Machine-learning estimates, not calculations

According to ML-hybrid DFT (HSE06), a Ca substitutional on Hf next to a Mn substitutional on Hf in ferroelectric orthorhombic hafnium(IV) oxide has a binding energy (positive if they attract) (Ca_Hf(-2) + Mn_Hf(+1) → Ca_Hf–Mn_Hf(-1)) of 0.62 eV.